Predictions of a model fitted to DFT for possibly hypothetical materials (not calculations):

Within ML-RPBE, the (105) surface of Mn₃Pd₂ [P4/mmm] is found to have an energy of chlorine adsorption with the revised Perdew–Burke–Ernzerhof (RPBE) functional of -1.44 eV.
The (131) surface of Y₂AlZn₄Fe₁₂Co₁₂ [Cmmm] was studied in ML-RPBE, where its OH adsorption energy (RPBE) equals -1.10 eV.
The (111) surface of Yb₃SnO [Pm3̄m] was studied in an ML model of the study of adsorption in HSE06+D4 (starting from r2SCAN's structures), where its HSE06-D4 adsorption energy of OH equals -2.68 eV.
Within ML-RPBE, the (110) surface of MgMn₂Ge [Fm3̄m] is found to have an energy of oxygen adsorption with the revised Perdew–Burke–Ernzerhof (RPBE) functional of -1.36 eV.
The (102) surface of Ca₂Ga₇Ge [P4mm] was studied in ML-RPBE, where its energy of carbon adsorption with the revised Perdew–Burke–Ernzerhof (RPBE) functional equals 3.46 eV.
The (001) surface of Ca₂MgCu₄Ge₃ [P4̄m2] was studied in ML-RPBE, where its energy of oxygen adsorption with the revised Perdew–Burke–Ernzerhof (RPBE) functional equals -1.19 eV.
Within an ML model of the study of adsorption in HSE06+D4 (starting from r2SCAN's structures), the (210) surface of MoCoTa [Pnma] is found to have a hydrogen adsorption energy E_ads at the HSE06-D4 level of -1.15 eV.
Within an ML model of the study of adsorption in HSE06+D4 (starting from r2SCAN's structures), the (101̄0) surface of KSiBO₄ [P31c] is found to have a fluorine adsorption energy E_ads at the HSE06-D4 level of 0.39 eV.